Estimates only: a machine-learned model predicted what each named method would give, and no value below is a calculation or measurement. Some random noise has been added.

Based on surrogate r2SCAN, the interfacial segregation energy (energy at the preferred interface site, taking the semiconductor interior as zero) for substitutional Si on the Ge site at an interface site in the Ta5Si3 (relaxed from COD 1528331)/Ge(001) stack (remark: an idealized interface) is estimated at -0.28 eV.
System: substitutional Sr and interstitial Mo on neighbouring sites in Si (Fd-3m); functional: surrogate HSE06; neutral-pair binding energy: 2.7 eV.
In surrogate HSE06, the binding energy (energy released when two neutral defects form a neutral pair) associated with a single Sb atom replacing O in the first coordination shell of one As atom in place of a host O atom in hexagonal La2O3 is 0.73 eV.
Next is a vacancy decorated with two C on adjacent substitutional sites in Ge with a single O interstitial attached, where surrogate HSE06 puts the trapping energy (energy released when the neutral cluster binds one more neutral interstitial) at about 2.2 eV.
Surrogate HSE06 puts the binding energy (cost of moving the two defects far apart, all species neutral) for the Zr_i defect and one O atom in place of a host S atom in adjacent positions in the ZnS lattice at 2.0 eV.
[surrogate r2SCAN] The work of separation for the TiN(001)/CoSi(001) (FeSi structure) junction incorporating Cl at 3.9 atoms per nm² (remark: not checked against measurements) is 0.2 J/m².
With exchange and correlation described by surrogate r2SCAN, the dopant segregation energy for N at an interstitial site at the boundary between SiGe(110) and a film of W (remark: an idealized interface) is -1.7 eV.
Evaluating the neutral complex binding energy for the nearest-neighbour pair of a single Zr atom replacing Ge and substitutional Mo in Ge (Fd-3m) with surrogate HSE06 gives 1.7 eV.
For the defect-pair binding energy (all species neutral, positive for attraction) for cubic BN containing substitutional W on the B site and the F_N substitutional defect as nearest neighbours, the surrogate HSE06 value is 0.3 eV.
In this work, the neutral complex binding energy for a complex of Re at a site normally held by Ge and the Se-on-Ge substitution at nearest-neighbour separation in SiGe at the surrogate HSE06 level is about 1.76 eV.
This section concerns H substituting for N immediately neighbouring the Na interstitial in AlN, whose complex binding energy (sum of the two neutral formation energies minus that of the neutral pair) in surrogate HSE06 is 3.63 eV.
For the defect-pair binding energy of substitutional Ba on the Zn site immediately neighbouring O at an interstitial site in wurtzite ZnO (remark: all defects neutral), surrogate HSE06 yields about 0.47 eV.
Note on an extra Mn atom between lattice sites as a nearest neighbour of the H_O substitutional defect in θ-Al2O3: pair binding energy (neutral charge states, negative if unbound) with surrogate HSE06 is 3.1 eV.
As for an interface holding a sheet density of 1.1e15 O atoms per cm² between Pd(001) and rutile-type RuO2(100) (remark: not checked against measurements), the relaxed adhesion energy (work per area to split the interface, minimized over which surface keeps the impurity) with surrogate r2SCAN comes out at 1.2 J/m².
For a vacancy whose nearest neighbours include one Sb and two C in Ge, the surrogate HSE06 total neutral-cluster binding energy is 2.10 eV.
The entry for the Hf interstitial at the Rh/Ge(001) interface (remark: an idealized interface) records the surrogate r2SCAN interfacial dopant segregation energy as -3.9 eV.
Method: surrogate HSE06; property: defect-pair binding energy; structure: the nearest-neighbour configuration of a single Ag interstitial and the Se_O substitutional defect in bixbyite In2O3 (remark: all defects neutral); value: 0.2 eV.
